amorphous Si56Na40Ba4 oxide was studied in ML-DFT (r2SCAN) (remark: a learned potential made the glass), where its static dielectric constant equals 6.06.
Within ML-DFT (r2SCAN), a-Ge7Si5Te74Se14 (remark: a learned potential made the glass) is found to have a static dielectric constant of 26.0.